Surrogate-model predictions

| compound | symmetry | system | method | remark | result |
|---|---|---|---|---|---|
| ordered Hf0.5Zr0.5O2 | Pc, No. 7 | complex formed by substitutional copper on the zirconium site and substitutional carbon on the zirconium site, ordered alloy phase | ML-predicted HSE06 hybrid DFT | shallow levels aren't counted | (+/0) charge transition level above the VBM 0.95 eV |
| HfO2 | Pca21 | Lu on Hf's site next to Y on Hf's site | estimated HSE06 hybrid DFT | shallow levels aren't counted | (0/2−) charge transition level above the VBM 1.02 eV |
| monoclinic zirconia | P2_1/c, No. 14 | complex formed by substitutional tantalum on the zirconium site and substitutional phosphorus on the oxygen site | ML-HSE06 hybrid DFT | shallow levels aren't counted | (6+/4+) charge transition level above the VBM 2.02 eV |
| theta-alumina | - | complex formed by substitutional magnesium on the aluminum site and substitutional magnesium on the aluminum site | surrogate HSE06 hybrid DFT | shallow levels aren't counted | (−/2−) charge transition level above the VBM 1.34 eV |
| 4H-silicon carbide | P6_3mc, No. 186 | complex formed by interstitial copper and substitutional aluminum on the carbon site | estimated HSE06 hybrid DFT | shallow levels aren't counted | (2+/+) charge transition level above the VBM 0.4 eV |
| zinc oxide | - | complex formed by substitutional magnesium on the zinc site and substitutional germanium on the zinc site | ML-predicted HSE06 hybrid DFT | shallow levels aren't counted | (+/0) charge transition level above the VBM 2.53 eV |
| zinc-blende GaAs | F-43m | Ti on Ga's site next to a vacancy of As | ML-HSE06 hybrid DFT | shallow levels aren't counted | (−/2−) charge transition level above the VBM 1.31 eV |
| α-quartz silica | P3_221, No. 154 | complex formed by substitutional tin on the silicon site and substitutional niobium on the silicon site | ML-estimated HSE06 hybrid DFT | shallow levels aren't counted | (+/0) charge transition level above the VBM 4.39 eV |